Predictions of a model fitted to DFT for known or invented materials

ML-r2SCAN gives CuPd14Rh (space group Amm2, orthorhombic) a plasma frequency of 4.63 eV.

ML-HSE06 with spin–orbit coupling gives In0.375Al0.4375Ga0.1875As/AlAs0.5Sb0.5 on GaAs0.1875Sb0.8125(001) (remark: this method failed a lab check) an electron barrier from the first layer into the second of 0.51 eV.

ML-r2SCAN with HSE06 band edges predicts that Os vacancy in Os2Ge3 (space group P-4c2) (in the growth that favours it most) (remark: further charges may be stable) has a formation energy with Fermi level in mid gap of 1.33 eV.

ML-r2SCAN+rVV10 predicts that Au2F8Sn (space group Pm, monoclinic) has a formation energy of -1.72 eV per atom.